AgNb–a-HfSiO4 interface, with 2 O/nm² at the interface by ML-r²SCAN (remark: a learned potential made the glass; this method failed a lab check) => gate electrode EWF 4.45 eV